Values estimated by a neural network:

We ran ML-DFT-r2SCAN on Ba2 Cd2 Cu2 Se5 (space group C2/m, no. 12) and found that its phonon cut-off frequency ν_max is 217 cm-1.
When Ba1 Ir1 O8 Ti2 (space group Cmmm, no. 65) is calculated with ML-DFT-r2SCAN, the mean-field ordering temperature is 364 K.
We ran ML-DFT-r2SCAN on Fe2 Ge5 La3 Ti3 V4 (space group R3, no. 146) and found that its hyperbolic bandwidth is 0.00 eV.
We ran ML-r2SCAN+rVV10 on the cubic NbN(100)/orthorhombic TaIrTe₄(001) interface and found that its contact potential difference Φ(NbN) − Φ(TaIrTe₄) is -1.5 eV.